K2Te(111)/InSb(100), coincidence cell 2 was studied in ML-r2SCAN+rVV10 (remark: this method failed a lab check), where its work of separation equals 0.43 J/m^2.

Within ML-r2SCAN+rVV10, a neutral vacant Cs site in tetragonal cesium silver gold bromide (Cs2AgAuBr6) (No. 139) (μ_Cs at the Cs-rich limit) is found to have an E_form of 4.83 eV.

Within ML-DFT (r2SCAN), tetragonal Au6PtBi intermetallic (No. 123) is found to have a ΔH_f of 0.07 eV/atom.

Within ML-DFT (r2SCAN), HfZn3 (R-3m) is found to have an intraband plasma frequency of 4.03 eV.

A Sb-for-Nb substitution in tetragonal LuNbO4 (lutetium orthoniobate) (No. 88) was studied in ML-hybrid DFT (HSE06) (remark: further charges may be stable), where its charge-state transition level (0/1+) referenced to the VBM equals 0.78 eV.

Within an ML model of the study of a defect (r2SCAN+rVV10, against HSE06's band edges), interstitial H in SnGe7Te8 (R3m) (remark: further charges may be stable) is found to have an E_form (mid-gap Fermi level, growth conditions favoring the defect) of 1.55 eV.

Within an ML model of a dielectric-dependent hybrid + spin-orbit coupling, the β-AlGaO3/β-Al0.75In0.5Ga0.75O3 interface, (−201) orientation, at the in-plane lattice constant of β-Al0.25In0.25Ga1.5O3 (remark: this method failed a lab check) is found to have a conduction band offset ΔE_c (positive if lower in β-AlGaO3) of -0.53 eV.

Within ML-DFT (r2SCAN), monoclinic OsPt2 intermetallic (No. 12) is found to have a room-temperature resistivity of 20.1 μΩ-cm.